* Ca2BaO2I2 (space group No. 12): ML-HSEsol (remark: without LO-TO splitting) highest phonon wavenumber at q = 0 (without LO–TO splitting) 504 1/cm
* Rb3AlO3 (space group No. 14): ML-r2SCAN (remark: without LO-TO splitting) highest phonon wavenumber at q = 0 (without LO–TO splitting) 780 1/cm
* Gd2Cl3 (space group No. 12): ML-r2SCAN+rVV10 (remark: without LO-TO splitting) highest phonon wavenumber at q = 0 (without LO–TO splitting) 242 1/cm
* BaSc2Ge3O10 (space group P21/m): ML-r2SCAN (remark: without LO-TO splitting) highest phonon wavenumber at q = 0 (without LO–TO splitting) 885 1/cm
* MgIn2Se2S2 (space group P21): ML-r2SCAN (remark: without LO-TO splitting) highest phonon wavenumber at q = 0 (without LO–TO splitting) 348 1/cm
* SmLuO2(O2) (space group No. 8): ML-r2SCAN (remark: without LO-TO splitting) highest phonon wavenumber at q = 0 (without LO–TO splitting) 877 1/cm
* TlNdAg2S3 (space group No. 62): ML-r2SCAN+rVV10 (remark: without LO-TO splitting) highest phonon wavenumber at q = 0 (without LO–TO splitting) 307 1/cm
* Pr4OsTl (space group No. 2): ML-r2SCAN (remark: without LO-TO splitting) highest phonon wavenumber at q = 0 (without LO–TO splitting) 154 1/cm
* Sn2TeSe (space group R3m): ML-r2SCAN+rVV10 (remark: without LO-TO splitting) highest phonon wavenumber at q = 0 (without LO–TO splitting) 164 1/cm
* Sm2YSe3Cl3O9 (space group No. 62): ML-r2SCAN (remark: without LO-TO splitting) highest phonon wavenumber at q = 0 (without LO–TO splitting) 878 1/cm
* Hf4Co3Ge5 (space group No. 136): ML-r2SCAN (remark: without LO-TO splitting) highest phonon wavenumber at q = 0 (without LO–TO splitting) 304 1/cm
* CaPdRe2O6 (space group No. 65): ML-r2SCAN (remark: without LO-TO splitting) highest phonon wavenumber at q = 0 (without LO–TO splitting) 764 1/cm
* TiV2B2 (space group No. 71): ML-r2SCAN (remark: without LO-TO splitting) highest phonon wavenumber at q = 0 (without LO–TO splitting) 685 1/cm
* Ta8Ru (space group I4/mmm): ML-r2SCAN (remark: without LO-TO splitting) highest phonon wavenumber at q = 0 (without LO–TO splitting) 197 1/cm
* CsTbCdSe3 (space group No. 63): ML-r2SCAN+rVV10 (remark: without LO-TO splitting) highest phonon wavenumber at q = 0 (without LO–TO splitting) 209 1/cm
* Au2AlO2 (space group No. 166): ML-r2SCAN (remark: without LO-TO splitting) highest phonon wavenumber at q = 0 (without LO–TO splitting) 667 1/cm
* Mg4CoO8 (space group No. 12): ML-HSE06 (remark: without LO-TO splitting) highest phonon wavenumber at q = 0 (without LO–TO splitting) 801 1/cm
* Tl2Pt5S6 (space group No. 14): ML-r2SCAN (remark: without LO-TO splitting) highest phonon wavenumber at q = 0 (without LO–TO splitting) 413 1/cm
* Ba6Sr2Ga4NiPt3 (space group Pmma): ML-r2SCAN (remark: without LO-TO splitting) highest phonon wavenumber at q = 0 (without LO–TO splitting) 210 1/cm
* Ni2TiO4 (space group Cm): ML-PBEsol+U (remark: without LO-TO splitting) highest phonon wavenumber at q = 0 (without LO–TO splitting) 693 1/cm
* LiHgAsO4 (space group No. 113): ML-r2SCAN+rVV10 (remark: without LO-TO splitting) highest phonon wavenumber at q = 0 (without LO–TO splitting) 868 1/cm
* Sr2CuO2Se (space group No. 123): ML-r2SCANh (remark: without LO-TO splitting) highest phonon wavenumber at q = 0 (without LO–TO splitting) 488 1/cm
* Cs3NiO3 (space group P-1): ML-r2SCAN (remark: without LO-TO splitting) highest phonon wavenumber at q = 0 (without LO–TO splitting) 661 1/cm
* KNaMn2Te3 (space group No. 156): ML-r2SCAN (remark: without LO-TO splitting) highest phonon wavenumber at q = 0 (without LO–TO splitting) 222 1/cm